Rough figures, taken from calculations and perturbed at random.

For the Eb (P_Si^+1 + P_Si^+1 -> (P_Si-P_Si)^+2, energy released on pairing) for P_Si-P_Si in 4H-silicon carbide, the approximate DFT-HSE06 value is about -0.6 eV.
Turning to Pt hopping between interstitial positions in zinc sulfide (ZnS) (No. 216, zinc-blende, neutral charge state), the approximate DFT-HSE06 3D migration energy barrier Em amounts to about 0.58 eV.
Note on La_Zr-N_O in baddeleyite (zirconia): Eb (neutral pair from neutral constituents, energy released on pairing) with approximate DFT-HSE06 is about 2.05 eV.
For B_C-Va_C in 4H-silicon carbide (No. 186) (remark: at or just beyond a band edge in HSE06), the approximate DFT-HSE06 (−1/−2) level's depth below the conduction band minimum is 0.08 eV.
The table lists the approximate DFT-HSE06 2D migration barrier in the (0 0 1) plane for Au hopping between interstitial positions in boron nitride (BN) (No. 194, hexagonal, 1- charge state) as 0.32 eV.
